ML estimates (not first-principles results):

Crystal	Space group	Case	Theory	Remark	Result
ScTaNi2Sn2	Pmn21, No. 31	-	ML-r2SCAN	-	hole mass 0.95 m_e
interface between Mo5Si3 and ZnO(000-1)	-	-	ML-r2SCAN with HSE06 band edges	this method failed a lab check	electron barrier -0.08 eV
(010)-oriented Pd3RhO6 surface	Cmmm, No. 65	-	ML-r2SCAN	-	work function 5.87 eV
KCaGdW4O15	P63mc, No. 186	-	ML-r2SCAN	without LO-TO splitting	highest zone-center phonon frequency 1001 cm⁻¹
Hf3FeNi12	P4/mmm, No. 123	-	ML-r2SCAN	-	shear modulus 98 GPa
Pd4Ni3Rh2	C2/m	-	ML-r2SCAN	-	plasma frequency 5.01 eV
chromium metal	Im-3m, No. 229	isolated Ga solute atom	ML-r2SCAN	-	heat of solution from its element -0.15 eV
RbIn5S8	C2/m	Rb migration by the interstitial mechanism, charge: 1, path: the easiest	ML-HSE06 on a learned potential's paths	-	migration barrier 0.57 eV
cubic NaBr(100)/monoclinic Gd3BiO3(100)	-	-	ML-r2SCAN+rVV10 with HSE06 band edges	4f levels left out	valence offset (film less substrate) -5.19 eV
PbHf0.25Ti0.75O3/KTaO3 heterostructure, (001) orientation, at the in-plane lattice constant of La0.5Bi0.5GaO3	-	-	an ML model of a dielectric-dependent hybrid+SOC	this method failed a lab check	hole barrier from the first layer into the second 1.29 eV
rhombohedral CaPdF6(11-20) contacted by cubic Cu(100)	-	-	ML-r2SCAN+rVV10 with HSE06 band edges	this method failed a lab check	electron barrier 0.83 eV
CdAlSbTe	R3m, No. 160	substitutional N impurity at the Te site	ML-r2SCAN+rVV10 with HSE06 band edges	further charges may be stable	transition level above valence band (0/-1) 0.03 eV